- Pr$_2$O$_3$ (P1): ML-r2SCAN shifted to the HSE06 gap+SOC direct-transition absorption onset at α = 1 × 10⁴ cm⁻¹ 4.93 eV
- ZrSr$_4$N$_4$ (P$\bar{1}$): ML-r2SCAN shifted to the HSE06 gap direct-transition absorption onset at α = 1 × 10⁴ cm⁻¹ 2.42 eV
- Nd$_3$O$_4$F (R$\bar{3}$m): ML-r2SCAN shifted to the HSE06 gap direct-transition absorption onset at α = 1 × 10⁴ cm⁻¹ 5.89 eV
- C$_{15}$H$_{14}$I$_2$OP$_2$ (P$\bar{1}$): ML-r2SCAN+rVV10 shifted to the HSE06 gap direct-transition absorption onset at α = 1 × 10⁴ cm⁻¹ 3.47 eV
- NaCN (P4$_3$): ML-r2SCAN shifted to the HSE06 gap direct-transition absorption onset at α = 1 × 10⁴ cm⁻¹ 7.30 eV
- Li$_2$Te$_3$S$_2$ (P6$_5$22): ML-r2SCAN shifted to the HSE06 gap direct-transition absorption onset at α = 1 × 10⁴ cm⁻¹ 1.25 eV
- CH$_2$O$_2$F$_2$·HF (P$\bar{1}$): ML-r2SCAN+rVV10 shifted to the HSE06 gap direct-transition absorption onset at α = 1 × 10⁴ cm⁻¹ 9.27 eV
- Ca$_5$O$_{13}$V$_3$ (P6$_3$/m): ML-r2SCAN shifted to the HSE06 gap direct-transition absorption onset at α = 1 × 10⁴ cm⁻¹ 3.88 eV
- C$_{18}$H$_{10}$F$_2$P$_2$O (P$\bar{1}$): ML-r2SCAN+rVV10 shifted to the HSE06 gap direct-transition absorption onset at α = 1 × 10⁴ cm⁻¹ 3.91 eV
- RhRb$_2$Cs$_2$F$_7$ (P2$_1$/m): ML-r2SCAN shifted to the HSE06 gap direct-transition absorption onset at α = 1 × 10⁴ cm⁻¹ 5.62 eV
- Zn$_6$Al$_6$Ca$_2$SrN$_{12}$ (R3): ML-r2SCAN shifted to the HSE06 gap direct-transition absorption onset at α = 1 × 10⁴ cm⁻¹ 3.31 eV
- PbC$_4$N$_6$ (Pnma): ML-r2SCAN shifted to the HSE06 gap+SOC direct-transition absorption onset at α = 1 × 10⁴ cm⁻¹ 4.28 eV
- SiOS (Cc): ML-r2SCAN shifted to the HSE06 gap direct-transition absorption onset at α = 1 × 10⁴ cm⁻¹ 5.75 eV
- NaBaTe$_2$O$_7$ (Ama2): ML-r2SCAN shifted to the HSE06 gap direct-transition absorption onset at α = 1 × 10⁴ cm⁻¹ 2.82 eV
- Ta$_4$Rb$_6$Se$_{25}$ (P1): ML-r2SCAN+rVV10 shifted to the HSE06 gap direct-transition absorption onset at α = 1 × 10⁴ cm⁻¹ 2.08 eV
- CdPrAsO (R$\bar{3}$m): ML-r2SCAN shifted to the HSE06 gap direct-transition absorption onset at α = 1 × 10⁴ cm⁻¹ 1.85 eV
- RuCsF$_5$ (C2/c): ML-r2SCAN shifted to the HSE06 gap direct-transition absorption onset at α = 1 × 10⁴ cm⁻¹ 3.09 eV
- Rb2ThUS6 (Fm-3m): ML-r2SCAN+rVV10 shifted to the HSE06 gap direct-transition absorption onset at α = 1 × 10⁴ cm⁻¹ 1.66 eV
- RbFeSbP$_2$O$_9$H (P2$_1$/c): ML-r2SCAN+U shifted to the HSE06 gap direct-transition absorption onset at α = 1 × 10⁴ cm⁻¹ 3.69 eV
- WMnCaSrO$_6$ (F$\bar{4}$3m): ML-r2SCAN+U shifted to the HSE06 gap direct-transition absorption onset at α = 1 × 10⁴ cm⁻¹ 3.10 eV
- Lu$_3$Tl$_2$RbF$_{12}$ (R$\bar{3}$m): ML-r2SCAN shifted to the HSE06 gap direct-transition absorption onset at α = 1 × 10⁴ cm⁻¹ 6.51 eV
- Sr(PF6)Cl (R3m): ML-r2SCAN shifted to the HSE06 gap direct-transition absorption onset at α = 1 × 10⁴ cm⁻¹ 7.58 eV
- CoNiF5 (Pnna): ML-r2SCAN+U shifted to the HSE06 gap direct-transition absorption onset at α = 1 × 10⁴ cm⁻¹ 3.30 eV
- Zr$_{15}$MnPb$_{16}$O$_{48}$ (P1): ML-r2SCAN shifted to the HSE06 gap direct-transition absorption onset at α = 1 × 10⁴ cm⁻¹ 3.77 eV